Estimates for ideal, clean interfaces

Fm-3m KCl(110) on C2/c Ta2O5(100) | estimated r²SCAN+rVV10 | W_sep 0.45 J/m²
P4/mmm NbRu(110) covered by Pm-3m ZrRh3(111) | estimated r²SCAN+rVV10 | W_sep 5.03 J/m²
Fm-3m copper(111) covered by I4/mmm indium(001) | estimated r²SCAN+rVV10 | W_sep 2.07 J/m²
P21/m ZrTe3(10-1) on Pm-3m MgPd(111) | estimated r²SCAN+rVV10 | W_sep 1.77 J/m²
Pm-3m TaIr3(111) covered by Im-3m chromium(111) | estimated r²SCAN+rVV10 | W_sep 4.3 J/m²
Pbam red lead (100) covered by F-43m indium arsenide (110) | estimated r²SCAN+rVV10 | W_sep 0.69 J/m²
Pm-3m nickel monoaluminide (110) covered by P6/mmm YCu5(10-10) | estimated r²SCAN+rVV10 | W_sep 2.84 J/m²
I4/mmm zirconium trialuminide (001) covered by Pm-3m YbPd(111) | estimated r²SCAN+rVV10 | W_sep 3.41 J/m²
Pm-3m ZrRh3(100) covered by I4/mmm molybdenum disilicide (001) | estimated r²SCAN+rVV10 | W_sep 5.4 J/m²
Aea2 Si2CN4(100) covered by P4/mmm iron palladium (101) | estimated r²SCAN+rVV10 (remark: this method failed a lab check: work of separation) | W_sep 1.51 J/m²
Pm-3n trimolybdenum silicide (110) covered by C2/m Ni3Sn4(20-1) | estimated r²SCAN+rVV10 | W_sep 3.88 J/m²
R-3m boron suboxide (0001) covered by C2/c zinc metasilicate (100) | estimated r²SCAN+rVV10 | W_sep 2.33 J/m²
Pnma lanthanum indate (100) covered by I41/a hafnium germanate (001) | estimated r²SCAN+rVV10 | W_sep 1.47 J/m²
Pm-3m PrHg(100) on R-3m Ca2AsI(10-11) | estimated r²SCAN+rVV10 (remark: this method failed a lab check: work of separation) | W_sep 1.13 J/m²
P63mc AlN(10-10) on Pnma PbBr2(001) | estimated r²SCAN+rVV10 | W_sep 0.65 J/m²
P63mc beryllium oxide (11-20) covered by Fm-3m magnesium stannide (110) | estimated r²SCAN+rVV10 | W_sep 0.36 J/m²